A fitted model's guesses for materials that may not exist (not calculations)

| compound | space group | system | functional | result |
|---|---|---|---|---|
| barium ruthenate | C222₁ | (010) surface plane | ML-r2SCAN | directionally averaged tensile surface stress 0.13 N/m |
| Cu2CdTiSe4 | I-42m | - | ML-r2SCAN | phonon free energy at 600 K -188 meV/atom |
| Mg₃Pa₂Po₄Ru | P3 | - | ML-r2SCAN | hole eff. mass (ab plane) 3.9 m0 |
| RuPd₈ | I4/mmm | - | ML-r2SCAN | Im ε_inter at ħω = 0.5 eV 110 |